tetragonal Al1 In2 Mg1 [I-4m2] by ML-r2SCAN -> elastic constant C33 69 GPa
tetragonal Mg1 Rh1 Sr1 [P4/nmm] by ML-r2SCAN -> elastic constant C33 55 GPa
C20H28SnNa2O26 [P-1] by ML-r2SCAN+U+rVV10 -> elastic constant C33 49 GPa
orthorhombic P2 Sc1 Ti4 Zn1 [Pmmm] by ML-r2SCAN -> elastic constant C33 209 GPa
monoclinic Cr4 F2 N10 [P21/c] by ML-r2SCAN+rVV10 -> elastic constant C33 123 GPa
tetragonal Co1 Cr1 Nb1 Sc1 [P4mm] by ML-r2SCAN -> elastic constant C33 204 GPa
triclinic As2 S2 Te1 [P-1] by ML-r2SCAN+rVV10 -> elastic constant C33 32 GPa
monoclinic Ga4 Si2 Sr3 [C2/m] by ML-r2SCAN -> elastic constant C33 119 GPa